Surrogate-model predictions

* ferroelectric orthorhombic hafnium dioxide, N–Nb complex (NO–NbHf): ML-estimated HSE binding energy (positive if they attract) (N_O(-1) + Nb_Hf(-2) → N_O–Nb_Hf(-3)) -0.13 eV
* monoclinic zirconium oxide (P21/c), Cu–Zr complex (Cu_i–Zr_i): ML-HSE binding energy (positive if they attract) (between neutral defects) 1.24 eV
* silicon, Be–K complex (Be_i–K_i): estimated HSE binding energy (positive if they attract) (Be_i(0) + K_i(+1) → Be_i–K_i(+1)) 0.44 eV
* α-aluminium oxide (R-3c), Hf–K complex (HfAl–KAl): ML-HSE binding energy (positive if they attract) (Hf_Al(+1) + K_Al(+2) → Hf_Al–K_Al(+3)) -0.18 eV
* beta-gallia, Na–Mn complex (Na_Ga–Mn_i): ML-HSE binding energy (positive if they attract) (between neutral defects) 5.96 eV
* wurtzite GaN (P63mc), Sn on Ga's site next to interstitial Li: ML-predicted HSE binding energy (positive if they attract) (Fermi level at the conduction band's bottom) -0.13 eV
* 4H-silicon carbide, C–Cu complex (CSi–CuSi): ML-estimated HSE binding energy (positive if they attract) (Fermi level at mid-gap) 0.26 eV
* monoclinic HZO (Pc), Ge–Y complex (GeZr–YHf), chemically ordered alloy: ML-predicted HSE binding energy (positive if they attract) (Ge_Zr(+1) + Y_Hf(-1) → Ge_Zr–Y_Hf(0)) 0.39 eV
* zinc(II) oxide, Hf–Be complex (Hf_Zn–Be_i): estimated HSE binding energy (positive if they attract) (Fermi level at the conduction band's bottom) -0.81 eV
* aluminum nitride, Li–Al complex (Li_Al–Al_i): surrogate HSE binding energy (positive if they attract) (between neutral defects) 9.63 eV
* cubic indium sesquioxide, C–O complex (C_O–O_i): ML-HSE binding energy (positive if they attract) (C_O(+5) + O_i(0) → C_O–O_i(+5)) 2.35 eV
* zinc-blende CdTe (F-43m), Al on Cd's site next to interstitial Mn: surrogate HSE binding energy (positive if they attract) (Al_Cd(+1) + Mn_i(0) → Al_Cd–Mn_i(+1)) 0.12 eV
* β-silicon nitride (P63/m), Zr–Mn complex (Zr_Si–Mn_i): ML-predicted HSE binding energy (positive if they attract) (Zr_Si(0) + Mn_i(+3) → Zr_Si–Mn_i(+3)) 0.41 eV
* alpha-quartz SiO2 (P3221), Al on Si's site next to N on O's site: ML-estimated HSE binding energy (positive if they attract) (Al_Si(+1) + N_O(+1) + h⁺ → Al_Si–N_O(+3)) 3.19 eV
* rutile germanium oxide, Cl–Cl complex (ClO–ClO): ML-predicted HSE binding energy (positive if they attract) (between neutral defects) -0.11 eV
* tungstenite (tungsten disulphide) (P63/mmc), Al–vacancy complex (AlW–VS): ML-estimated HSE binding energy (positive if they attract) (Fermi level at the valence band's top) 0.42 eV